Values estimated by a neural network for known or invented materials (not simulated directly)

Pb2Sb2Te4S (P-3m1) by ML-HSE06 => estimated energy band gap 0.6 eV
orthorhombic (NO2)8Sb7(AsF6)F42 (#71) by ML-HSE06 => estimated energy band gap 5.4 eV
orthorhombic K2NaScAs2 (#72) by ML-HSE06 => estimated energy band gap 2.1 eV
monoclinic Ga6SbP3H4N3 (#9) by ML-HSE06 => estimated energy band gap 0.7 eV